* monoclinic C$_{12}$H$_4$Br$_4$S$_4$ (space group P2$_1$/c, #14): ML-r2SCAN with spin–orbit coupling conduction spin splitting 0.0 meV
* GaOBr (space group Pmmn): ML-r2SCAN with spin–orbit coupling conduction spin splitting 0.0 meV
* Li7NbS6 (space group Pc): ML-r2SCAN with spin–orbit coupling conduction spin splitting 0.1 meV
* triclinic C$_{14}$H$_{15}$Sn$_5$O$_4$ (space group P$\bar{1}$, #2): ML-r2SCAN with spin–orbit coupling conduction spin splitting 0.0 meV
* orthorhombic cesium tantalum bromide CsTaBr$_6$ (space group Imma, #74): ML-r2SCAN with spin–orbit coupling conduction spin splitting 0.0 meV
* triclinic C$_{18}$H$_4$F$_{10}$Sb$_2$O (space group P1, #1): ML-r2SCAN with spin–orbit coupling conduction spin splitting 0.0 meV
* rhombohedral sodium thallium aluminum bromide NaTlAl$_2$Br$_8$ (space group R$\bar{3}$, #148): ML-r2SCAN with spin–orbit coupling conduction spin splitting 0.0 meV
* monoclinic cesium niobium chloride CsNbCl$_6$ (space group C2/c, #15): ML-r2SCAN with spin–orbit coupling conduction spin splitting 0.0 meV
* trigonal sodium strontium yttrium bromide NaSrYBr$_6$ (space group P$\bar{3}$1c, #163): ML-r2SCAN with spin–orbit coupling conduction spin splitting 0.0 meV
* tetragonal lithium cerium oxide Li$_6$CeO$_5$ (space group I4mm, #107): ML-r2SCAN with spin–orbit coupling conduction spin splitting 3.6 meV
* orthorhombic TiSeO$_4$ (space group Pna2$_1$, #33): ML-r2SCAN with spin–orbit coupling conduction spin splitting 0.7 meV
* Zr14Cl17N5 (space group P-1): ML-r2SCAN with spin–orbit coupling conduction spin splitting 0.0 meV
* FrK2LaCl6 (space group R3): ML-r2SCAN with spin–orbit coupling conduction spin splitting 9.9 meV
* cubic potassium radium hydride K$_6$RaH$_8$ (space group Fm$\bar{3}$m, #225): ML-r2SCAN with spin–orbit coupling conduction spin splitting 0.0 meV
* tetragonal lead zirconium oxide Pb$_3$ZrO$_5$ (space group P4/nmm, #129): ML-r2SCAN with spin–orbit coupling conduction spin splitting 0.0 meV
* cubic ZrPdPb intermetallic (space group F$\bar{4}$3m, #216): ML-r2SCAN with spin–orbit coupling conduction spin splitting 38.6 meV
* monoclinic cesium lead scandium oxide CsPb$_5$ScO$_{12}$ (space group C2/m, #12): ML-r2SCAN with spin–orbit coupling conduction spin splitting 0.0 meV
* monoclinic Rb$_4$AuCl$_2$Br (space group P2/m, #10): ML-r2SCAN with spin–orbit coupling conduction spin splitting 0.0 meV
* Y3ZrIn10Ag3As6S14 (space group P21/m): ML-r2SCAN with spin–orbit coupling conduction spin splitting 0.0 meV
* triclinic bismuth magnesium oxide Bi$_4$MgO$_8$ (space group P$\bar{1}$, #2): ML-r2SCAN with spin–orbit coupling conduction spin splitting 0.0 meV
* rhombohedral gold yttrium sulfide Au$_3$YS$_2$ (space group R$\bar{3}$m, #166): ML-r2SCAN with spin–orbit coupling conduction spin splitting 0.0 meV
* triclinic CaCdGeCl$_6$ (space group P$\bar{1}$, #2): ML-r2SCAN with spin–orbit coupling conduction spin splitting 0.0 meV
* InBiOSe2 (space group P4/nmm): ML-r2SCAN with spin–orbit coupling conduction spin splitting 0.0 meV
* triclinic C$_{11}$H$_{11}$ISi$_4$S (space group P$\bar{1}$, #2): ML-r2SCAN with spin–orbit coupling conduction spin splitting 0.0 meV